Estimates from a network trained on simulations for materials that may not exist (not simulated directly)

non-crystalline Si33.9Sr3.4O45.8N16.9; ML-DFT-HSE06 (remark: a learned potential made the glass); estimated band gap (tail states included): 4.50 eV
trigonal SiO2(10-11) covered by cubic AgBr(110), fit 2; ML-r2SCAN+rVV10 (remark: this method failed a lab check); ideal work of separation: 1.27 J/m²
Hf(0001) on In2O3(01−12) (corundum structure); ML-r2SCAN+rVV10 (remark: this method failed a lab check); ideal work of separation: 4.28 J/m²
Pt(111)/NaTaO3(010); ML-r2SCAN+rVV10 with HSE06 band edges; Schottky barrier Φn: 1.32 eV
non-crystalline Si19Y13.4La8.1O38.1N21.4; an ML model of a learned potential; mass per unit volume: 4.53 g/cm^3
ScO1.09N0.27/4H-SiC; ML-r2SCAN with hybrid band edges (remark: a learned potential made the glass; this method failed a lab check); CBO (barrier for electrons): 0.17 eV
Hf2Zr2C3 (C2/m, no. 12); ML-DFT-r2SCAN; bulk elastic modulus: 184 GPa
tetragonal CuAlS2(110)/cubic Cs2SnCl6(110) interface; ML-r2SCAN+rVV10 with HSE06 band edges; barrier height for holes going from CuAlS2 to Cs2SnCl6: 2.67 eV
NaPo2Te4As3 (P1, no. 1); ML-r2SCAN+rVV10 (remark: without LO-TO splitting); highest Γ-point phonon frequency: 217 cm-1
CoSnS3 (C2/m), Sn on S's site; ML-r2SCAN+rVV10 with HSE06 band edges (remark: further charges may be stable); (0/−) charge transition level above the VBM: 1.00 eV
Cu2MgGeO4 (C2/m, no. 12); ML-DFT-r2SCAN; static k value: 9.2
K2ZnO(O2) (Cmc21, no. 36); ML-DFT-r2SCAN; static k value: 7.0
HfSiO4/Ir3Sb interface; ML-DFT-r2SCAN (remark: a learned potential made the glass); unrelaxed W_sep: 0.30 J/m²
Na3Ag3W2O6F6 (R-3, no. 148), H interstitial; ML-DFT-HSE06 (remark: further charges may be stable); (+/0) charge transition level above the VBM: 2.61 eV
PrV2Co2 (P4/mmm, no. 123); ML-DFT-r2SCAN; formation energy per atom: 0.05 eV per atom
FrLi2GdCdSnTe6 (P21/c); ML-HSE06, on the structure from r2SCAN+rVV10; electronic contribution to the relative permittivity at the HSE06 level: 6.42
BeSnO3 (R3c, no. 161), at a temperature of 300 K; ML-r2SCAN+U; κ_lat without phonon-isotope scattering: 17.6 W m⁻¹ K⁻¹
CuZn6 (Fm-3m, no. 225); ML-DFT-r2SCAN; formation energy per atom: 0.01 eV per atom
Rb2Li2HfO4 (C2/m, no. 12); ML-DFT-r2SCAN; electron band mass: 0.61 m_e
rhombohedral Ni3C(10-14) contact on bixbyite Ho2O3(100); ML-r2SCAN+rVV10 with HSE06 band edges (remark: this method failed a lab check; 4f levels left out); Schottky barrier Φn: 2.16 eV
scheelite HfGeO4(001)/hexagonal GaN(10-10) interface; ML-r2SCAN+rVV10 with HSE06 band edges; barrier height for holes going from HfGeO4 to GaN: -2.41 eV
Ag6GaAl5 (C2/m, no. 12); ML-DFT-r2SCAN; ωp: 7.25 eV
non-crystalline In19Si13.5Sn4O63.5; ML-r2SCAN+rVV10 (remark: a learned potential made the glass); modulus of elasticity in tension: 92 GPa
La3MoO6(BO3) (P63, no. 173), (11-20) face, from the bulk band edges; ML-DFT-HSE06; VBM depth below vacuum: 6.07 eV
Ag2SbO5 (Pbam); ML-DFT-r2SCAN; effective mass of holes: 3.18 m_e
monolayer GaS supported on Ga(010); ML-r2SCAN+rVV10; unrelaxed work of adhesion: 0.23 J/m²
PrTi9N8 (P3m1, no. 156); ML-DFT-r2SCAN; average linear thermal expansion coefficient at 300 K: 7.1 10⁻⁶/K
Cd2Ga2S5 (C2), P on S's site; an ML model of the study of a defect (r2SCAN, against HSE06's band edges) (remark: further charges may be stable); defect formation enthalpy at mid-gap EF under the growth conditions most favourable to the defect: 1.16 eV
ordered CuIn0.5Al0.5S2 (I-4, no. 82); ML-r2SCANh; static k value: 8.7
MnSiP5 (P-1, no. 2), C substituting for P; ML-r2SCAN with HSE06 band edges (remark: further charges may be stable); (0/−) charge transition level above the VBM: 0.39 eV
ordered Bi2Se1.5Te1.5 (R3m, no. 160); ML-r2SCAN+D4; G: 18.3 GPa
Bi(0001) on Ta3N5(011) (pseudobrookite structure); ML-r2SCAN+rVV10 with HSE06 band edges; Schottky barrier Φn: 0.05 eV